According to ML-r²SCAN, the Pt-Mg-Ga compound PtMg6Ga (#38) has a plasma frequency ω_p of 5.4 eV.

At the ML-r²SCAN level, the Zr-Zn-In-Cu compound Zr2Zn12InCu4 (#160) shows a plasma frequency ω_p of 3.4 eV.

At the ML-r²SCAN level, thulium cadmium germanide (Tm2CdGe2) (#127) shows a plasma frequency ω_p of 3.1 eV.

According to ML-r²SCAN, the Pb-In compound Pb5In (#65) has a plasma frequency ω_p of 7.4 eV.

At the ML-r²SCAN level, the Ca-Bi-Pt-Au compound CaBi6Pt2Au7 (#160) shows a plasma frequency ω_p of 3.8 eV.

At the ML-r²SCAN level, calcium lanthanum manganese carbide (Ca3La2Mn2C3) (#15) shows a plasma frequency ω_p of 1.5 eV.

At the ML-r²SCAN level, the Ta-Nb-W compound Ta3Nb3W2 (#47) shows a plasma frequency ω_p of 7.3 eV.

At the ML-r²SCAN level, In3Au2Be (Immm) shows a plasma frequency ω_p of 6.6 eV.

According to ML-r²SCAN, the Ba-Ir compound Ba3Ir (#193) has a plasma frequency ω_p of 2.3 eV.

At the ML-r²SCAN level, the Sr-Au-Zn compound Sr3Au2Zn3 (#63) shows a plasma frequency ω_p of 3.2 eV.

According to ML-r²SCAN, hafnium copper silicide (HfCu4Si2) (#136) has a plasma frequency ω_p of 4.1 eV.

According to ML-r²SCAN, Zr3Sc2Si2Ni4Sb2C2 (#71) has a plasma frequency ω_p of 2.0 eV.

At the ML-r²SCAN+rVV10 level, beryllium scandium selenide (BeSc5Se8) (#216) shows a plasma frequency ω_p of 1.9 eV.

According to ML-r²SCAN, lanthanum rhodium germanide (La2RhGe3) (#25) has a plasma frequency ω_p of 2.7 eV.

According to ML-r²SCAN, zirconium titanium carbide (Zr4TiC5) (#166) has a plasma frequency ω_p of 3.3 eV.

At the ML-r²SCAN level, titanium oxide (Ti3O2) (#167) shows a plasma frequency ω_p of 1.5 eV.